Estimates from a network trained on simulations.

crystal & space group & functional & r²SCAN bandgap excluding SOC [eV] \\
\hline
Ra$_{2}$IScS$_{6}$ & #225 & ML-r²SCAN & 1.7 \\
double perovskite ScBa$_{2}$SbO$_{6}$ & - & ML-r²SCAN & 4.4 \\
C6H4MoBr6O8Mn2 & I-42m & ML-r²SCAN & 1.8 \\
SnP$_{2}$O$_{7}$ & #14 & ML-r²SCAN & 5.1 \\